Estimates, from a fitted model

# ML-estimated static dielectric constant; ML-estimated Debye temperature [K]; ML-estimated thermal conductivity [W m⁻¹ K⁻¹]
AsHS2 is 11.1 190 2.53
Sr3As2H2C2O10 is 8.4 340 1.46
VMg3SbO8 is 9.1 560 3.65
NiFe2CaO5 is 17.1 510 5.4
Sr0.01Gd0.99CdO3 is 17.4 340 3.50
ErTiSbO6 is 19.1 490 3.99
YAlSe2O7 is 9.9 400 2.30
Zr0.9Sc0.1O1.9615 is 27.6 570 3.43
La0.6Ba0.4TeO3 is 14.3 270 1.33
Al0.47Ga0.53AsO4 is 5.8 350 4.83
ZnCa2TeO6 is 14.8 470 2.60
LaSr4B3O10 is 11.2 400 1.48
KWSN is 10.6 280 9.4
B3.7998Cu0.4222C is 10.5 1100 24.7
LuScO3 is 24.1 490 3.33
FeW2O10 is 12.2 260 2.68
B2BaNb2O9 is 27.4 430 2.10
Bi2Nd2CaO7 is 31.1 310 1.03
Ca3MgNb2O9 is 26.6 560 2.33
Bi0.15Y0.85VO4 is 14.0 430 5.1
CaSnGe3O9 is 9.2 440 3.13
PbZr0.66Ti0.34O3 is 185 320 1.37
NaGeBO4 is 6.3 530 6.5
BiZr2LiO6 is 48.9 430 1.82
Bi3PrSr4S10 [Cm, monoclinic] is 40.2 240 0.63
CrTb5O9 is 14.8 430 2.49
Ge0.81Sn0.19 is 18.1 310 7.6
NdPtTaO6 is 19.1 360 3.73
HSe2P is 8.6 170 3.23
Fe5ZnSmO10 is 18.4 510 4.62
EuSc2O4 is 19.1 510 3.54
Zn2NF is 10.1 370 6.3